Estimates for ideal, clean interfaces

Compound	Functional	Remark	Interfacial work of separation [J m-2]
AgLaOS (102) on tetragonal BaTiO$_{3}$ (100)	estimated r²SCAN+rVV10	-	1.57
Pm-3m BaZrO3(100) on P63/mmc BN(0001)	estimated r²SCAN+rVV10	-	0.49
LaPd$_{3}$ (100) on WC (11$\bar{2}$0)	estimated r²SCAN+rVV10	-	3.61
P63/mmc Nb2GaC(0001) on Im-3m Nb(100)	estimated r²SCAN+rVV10	-	4.23
SrIn$_{2}$P$_{2}$ (0001) on InSe (0001) (P6$_{3}$/mmc)	estimated r²SCAN+rVV10	-	0.71
Au (100) on Pb$_{2}$ZrTiO$_{6}$ (100) [perovskite (110)]	estimated r²SCAN+rVV10	this method failed a lab check: work of separation	0.94
Ta (110) on YGa$_{2}$ (11$\bar{2}$0)	estimated r²SCAN+rVV10	-	3.42
Nb$_{4}$O$_{5}$ (100) on ZrW$_{2}$ (110)	estimated r²SCAN+rVV10	-	4.05